Estimated by a model fitted to DFT

surrogate r2SCAN+rVV10 gives a Nb(110) coating on orthorhombic perovskite-structured CaSnO3(001) (remark: this method failed a lab check: a work of adhesion's change between two substrates) a work of separation of 3.8 J/m2. surrogate r2SCAN+rVV10 predicts that the Im-3m Li(110)/Cmcm Pd3Te2(010) interface has a work of separation of 2.09 J/m2. surrogate r2SCAN+rVV10 predicts that P63/mmc Zr3Al3C5(0001) on Fm-3m ThGe(100) has a work of separation of 2.04 J/m2. surrogate r2SCAN+rVV10 predicts that the Fm-3m Fe3Si(111)/Cmcm TiSi2(021) interface has a work of separation of 4.05 J/m2. surrogate r2SCAN+rVV10 gives I4/mmm Pt2Si(100) on P6/mmm YB2(10-11) a work of separation of 2.95 J/m2. surrogate r2SCAN+rVV10 predicts that the I4/mcm Ir3Si(101)/Fm-3m Ir(100) interface has a work of separation of 5.27 J/m2. surrogate r2SCAN+rVV10 predicts that the Pnma Cr3C(010)/Pnma NiGe(011) interface has a work of separation of 3.97 J/m2. surrogate r2SCAN+rVV10 predicts that the P4/mmm BaNb4O6(001)/Im-3m Li(111) interface has a work of separation of 1.98 J/m2.